## Au3SbS3 (R3c), at 300 K
ML-DFT-r2SCAN results
lattice thermal conductivity at a crystallite size of 100 nm: 0.8 W/m·K

## BaMg2N2 (I4/mcm), at 300 K
ML-DFT-r2SCAN results
lattice thermal conductivity at a crystallite size of 100 nm: 6 W/m·K

## SrMg₂WN₄ (Pmn2₁, No. 31), at 300 K
ML-DFT-r2SCAN results
lattice thermal conductivity at a crystallite size of 100 nm: 5 W/m·K

## CdHfN₂ (P3m1, No. 156), at 300 K
ML-r2SCAN+rVV10 results
lattice thermal conductivity at a crystallite size of 100 nm: 6 W/m·K

## CaNb₂O₄ (Pbcm, No. 57), at 300 K
ML-DFT-r2SCAN results
lattice thermal conductivity at a crystallite size of 100 nm: 15 W/m·K

## Nb₃Ga₅GeO₁₄ (Cmcm, No. 63), at 300 K
ML-DFT-r2SCAN results
lattice thermal conductivity at a crystallite size of 100 nm: 3.6 W/m·K

## SrLaAgTe3 (Cmcm), at 300 K
ML-r2SCAN+rVV10 results
lattice thermal conductivity at a crystallite size of 100 nm: 0.9 W/m·K

## SrLaO(BO₃) (Pnma, No. 62), at 300 K
ML-DFT-r2SCAN results
lattice thermal conductivity at a crystallite size of 100 nm: 2.0 W/m·K